Estimated by a model fitted to DFT

Task: estimate the ML-r²SCAN+rVV10 result for the VNi₃(001)/PdGe(101) interface.
Answer: interface separation energy 3.67 J/m²

Task: estimate the ML-r²SCAN+rVV10 result for Pm-3m TiRe(111) on Im-3m K(110).
Answer: interface separation energy 1.22 J/m²

Task: estimate the ML-r²SCAN+rVV10 result for NiAl(110) bonded to BaF₂(111) (remark: this method failed a lab check: a work of adhesion's change between two substrates).
Answer: work of interfacial separation per unit area 0.75 J/m²

Q: What does ML-r²SCAN+rVV10 give for the ZrB₁₂(111)/PbI₂(0001) [4H polytype] interface (remark: this method failed a lab check: work of separation)?
A: The interface separation energy is 0.36 J/m².

Task: estimate the ML-r²SCAN+rVV10 result for the HfMo₂(100)/VIr₃(110) interface.
Answer: interface separation energy 6.09 J/m²

Q: What does ML-r²SCAN+rVV10 give for the trigonal GeO₂(101̄0)/CaF₂(111) interface?
A: The interface separation energy is 1.3 J/m².

Q: What does ML-r²SCAN+rVV10 give for the Ru₂B₃(101̄2)/HfH₂(112) interface?
A: The interface separation energy is 3.43 J/m².

Q: What does ML-r²SCAN+rVV10 give for the YGe(001)/LaFeO₃(100) interface (remark: this method failed a lab check: work of separation)?
A: The interface separation energy is 1.71 J/m².

Q: What does ML-r²SCAN+rVV10 give for the HoHg(100)/ThP(100) interface?
A: The interface separation energy is 2 J/m².

Q: What does ML-r²SCAN+rVV10 give for the V₃B₄(110)/Ti₂O(011̄1) interface?
A: The interface separation energy is 3.68 J/m².

Task: estimate the ML-r²SCAN+rVV10 result for the Cd(101̄1)/Bi(011̄2) interface.
Answer: interface separation energy 0.86 J/m²

Task: estimate the ML-r²SCAN+rVV10 result for the Au(100)/BaSnF₆(101̄0) interface (remark: this method failed a lab check: work of separation).
Answer: interface separation energy 0.3 J/m²

Task: estimate the ML-r²SCAN+rVV10 result for the LaRh(111)/TaN(101̄1) [P6̄m2] interface.
Answer: interface separation energy 3.08 J/m²

Task: estimate the ML-r²SCAN+rVV10 result for the LaSb(100)/Ag(111) interface.
Answer: interface separation energy 1.26 J/m²

Q: What does ML-r²SCAN+rVV10 give for the NbGa₃(001)/CdP₂(100) interface (remark: this method failed a lab check: work of separation)?
A: The interface separation energy is 1.43 J/m².

Task: estimate the ML-r²SCAN+rVV10 result for the FeAl₃Si₂(110)/As₂O₅(101) interface (remark: this method failed a lab check: work of separation).
Answer: interface separation energy 3.27 J/m²

Task: estimate the ML-r²SCAN+rVV10 result for P4/mmm NbRu(111) on Pmn21 Cu2MgSiSe4(010) (remark: this method failed a lab check: work of separation).
Answer: interface separation energy 2.15 J/m²

Q: What does ML-r²SCAN+rVV10 give for Ce(111) on Sn-ended Zr2SnC(0001) (211 MAX structure) (remark: this method has passed no lab check, and failed one on pairs that react)?
A: The work of interfacial separation per unit area is 2.8 J/m².

Task: estimate the ML-r²SCAN+rVV10 result for C2/m Hf2Te(001) on Pnma SrTa2O6(100) (remark: this method failed a lab check: work of separation).
Answer: interface separation energy 0.99 J/m²

Task: estimate the ML-r²SCAN+rVV10 result for Fm-3m Al(110) on P63/mmc Ti3AlC2(0001).
Answer: interface separation energy 3.47 J/m²

Task: estimate the ML-r²SCAN+rVV10 result for the Pt(100)/ZrTe(101̄1) interface.
Answer: interface separation energy 4.13 J/m²

Task: estimate the ML-r²SCAN+rVV10 result for the FeCo(110)/RhSi(110) interface.
Answer: interface separation energy 3.76 J/m²

Task: estimate the ML-r²SCAN+rVV10 result for the Ir₂Si(010)/TaON(100) interface (remark: this method failed a lab check: work of separation).
Answer: interface separation energy 1.47 J/m²

Task: estimate the ML-r²SCAN+rVV10 result for the TaB₂(101̄2)/RuAl(100) interface.
Answer: interface separation energy 5.14 J/m²

Q: What does ML-r²SCAN+rVV10 give for the Ru₇B₃(101̄0)/HoTl(100) interface?
A: The interface separation energy is 4.44 J/m².

Q: What does ML-r²SCAN+rVV10 give for Ir(111) bonded to ε-TaN-structured TaN(112̄0) (remark: this method has passed no lab check, and failed one on pairs that react)?
A: The work of interfacial separation per unit area is 2.5 J/m².

Q: What does ML-r²SCAN+rVV10 give for Pnma Pt2Ge3(100) on P63/mmc Tc(10-10)?
A: The interface separation energy is 3.47 J/m².

Q: What does ML-r²SCAN+rVV10 give for the tetragonal MoO₂(001)/CaTi₂O₄(001) interface?
A: The interface separation energy is 1.73 J/m².

Task: estimate the ML-r²SCAN+rVV10 result for Fm-3m Au(100) on Fm-3m Pt(100).
Answer: interface separation energy 3.37 J/m²

Task: estimate the ML-r²SCAN+rVV10 result for P-62m SrP(10-10) on P-43m Cu3TaTe4(110).
Answer: interface separation energy 1.28 J/m²

Q: What does ML-r²SCAN+rVV10 give for the hexagonal GaN(101̄0)/AlInN₂(110) [wurtzite (10-10)] interface?
A: The interface separation energy is 3.73 J/m².

Task: estimate the ML-r²SCAN+rVV10 result for Fm-3m Co(100) on P-3m1 Ge2Sb2Te5(0001) (remark: this method failed a lab check: work of separation).
Answer: interface separation energy 1.71 J/m²